Estimates from a network trained on simulations for possibly hypothetical materials (not first-principles results):

[ML-DFT-r2SCAN] Ni7Po9TeS2 (I41/amd), S and Po on each other's sites, charge: 0: energy cost of swapping two nearby atoms = 0.6 eV
[ML-HSE06+SOC] InAsP (93.75% P)–AlAsSb (62.5% Sb) heterointerface on a (001) InP substrate (remark: this method failed a lab check): VBO (InAs0.0625P0.9375 relative to AlAs0.375Sb0.625) = -0.6 eV